Surrogate-model predictions

We ran ML-r2SCAN shifted to the HSE06 gap on NaIn<sub>3</sub>O<sub>4</sub>Br<sub>2</sub> (Amm2, no. 38) and found that its Abbe value is 22.0.
We ran ML-r2SCAN shifted to the HSE06 gap on ScAgW<sub>2</sub>O<sub>8</sub> (C2/m, no. 12) and found that its Abbe value is 25.9.